Estimates from a network trained on simulations for real and hypothetical materials (not first-principles results):

formula	symmetry	method	remark	result
TiNi/6H-SiC(000-1) Schottky contact	-	ML-r2SCAN with HSE06 band edges	this method failed a lab check	n-type Schottky barrier 0.91 eV
Ac3SbS6	Cmc2_1	ML-r2SCAN	-	effective mass of a hole (m*h) 2.58 m0
BaxSr1−xTiO3 (x = 0.5)/KNbO3 heterojunction (substrate: Na0.5Ag0.5SbO3(001))	-	an ML model of a dielectric-dependent hybrid + SOC	this method failed a lab check	CBM of KNbO3 relative to Ba0.5Sr0.5TiO3 -0.65 eV
Mg3TeN3F	C2/c	ML-r2SCAN	-	effective mass of electrons 0.56 m0
La4PdPt3(110) surface	Pmm2	ML-r2SCAN	-	E_vac − EF 2.90 eV
CePt4Al(111) surface	Pmna	ML-r2SCAN	-	E_vac − EF 4.15 eV
hexagonal LaZn5(10-10)/orthorhombic Sb2S3(100)	-	ML-r2SCAN+rVV10 with HSE06 band edges	this method failed a lab check	n-type Schottky barrier 0.45 eV
V2Rh13	P-1	ML-r2SCAN	-	enthalpy of formation -0.19 eV atom⁻¹